ML estimates for known or invented materials (not simulated directly).

We ran ML-DFT (r2SCAN) on Sr6Ca2Nb2Pd4O11F11 (C2/m) and found that its Drude plasma frequency is 1.5 eV. When a Be-site vacancy in orthorhombic RbBeRhSe$_{3}$ (Cmcm) is calculated with ML-DD-RSH-CAM (remark: further charges may be stable), the (0/+) CTL above the VBM is 0.3 eV. When Zn14H18Br4MoS2 (C2/m) is calculated with ML-r²SCAN+rVV10, the hole effective mass m$_{p}$* is 2.3 m₀. We ran ML-r²SCAN with hybrid band edges on the Y$_{0.9}$Al$_{0.1}$O$_{1.5}$–ML WSe$_{2}$ interface (remark: a learned potential made the glass; this method failed a lab check) and found that its barrier height for electrons going from WSe$_{2}$ to Y$_{0.9}$Al$_{0.1}$O$_{1.5}$ is 2.7 eV. We ran ML-DFT (r2SCAN) on the (001) surface of LaSc2Au3 (P4/mmm) and found that its specific surface energy is 1.2 J/m². We ran ML-DFT (r2SCAN) on Ti4NbRu (C2/m) and found that its average linear thermal expansion coefficient at 300 K is 7 ×10⁻⁶ K⁻¹. We ran ML-r²SCAN+U on WIrSrRbO6 (F-43m) and found that its static relative permittivity is 21. We ran ML-HSE06+SOC on the interface of In$_{0.4375}$Al$_{0.5625}$As with GaAs$_{0.3125}$Sb$_{0.6875}$, pseudomorphic on In$_{0.4375}$Ga$_{0.5625}$As(001) (remark: this method failed a lab check) and found that its barrier height for holes going from In$_{0.4375}$Al$_{0.5625}$As to GaAs$_{0.3125}$Sb$_{0.6875}$ is -0.9 eV. We ran ML-r²SCAN+rVV10 on rhombohedral Bi$_{6}$TeO$_{12}$ (R-3) and found that its conduction-band effective mass is 1.2 m₀. We ran ML-r²SCAN+rVV10 with HSE06 band edges on tetragonal Cu$_{2}$CdSnS$_{4}$(001) covered by orthorhombic PtGe$_{2}$(010) (remark: this method failed a lab check) and found that its electron barrier height is 0.1 eV. We ran ML-DFT (r2SCAN) on orthorhombic SrYAu$_{2}$ (Amm2) and found that its Drude plasma frequency is 3.9 eV. When the tetragonal Cu$_{2}$CdGeTe$_{4}$(001)/monoclinic Lu$_{2}$Si$_{2}$O$_{7}$(110) heterojunction is calculated with ML-r²SCAN+rVV10 with HSE06 band edges, the barrier height for holes going from Cu$_{2}$CdGeTe$_{4}$ to Lu$_{2}$Si$_{2}$O$_{7}$ is 3.7 eV. We ran ML-r²SCAN+rVV10 on amorphous O$_{66}$H$_{34}$ (ρ = 2.654 g/cm³) (remark: a learned potential made the glass) and found that its energy of formation is -0.6 eV/atom. When orthorhombic SrSnO$_{3}$(001) covered by cubic TiN(100) is calculated with ML-r²SCAN+rVV10 with HSE06 band edges (remark: this method failed a lab check), the electron barrier height is -0.1 eV. When the interface of BaSnO$_{3}$ with KNbO$_{3}$, pseudomorphic on YInO$_{3}$(001) is calculated with an ML model of a dielectric-dependent hybrid+SOC (remark: this method failed a lab check), the barrier height for holes going from BaSnO$_{3}$ to KNbO$_{3}$ is -0.6 eV. We ran ML-DFT (r2SCAN) on amorphous Si$_{0.84}$Al$_{0.12}$Hf$_{0.04}$O$_{0.91}$N$_{0.687}$ (remark: a learned potential made the glass) and found that its static relative permittivity ε$_{r}$ is 6.7.